GaAs₀.₅Sb₀.₅/MgSe₀.₈₇₅Te₀.₁₂₅ heterojunction on a (110) In₀.₄₃₇₅Ga₀.₅₆₂₅As substrate
functional: ML-HSE06 with spin–orbit coupling
remark: this method failed a lab check
valence band offset ΔE_v (positive if lower in MgSe₀.₈₇₅Te₀.₁₂₅): 1.8 eV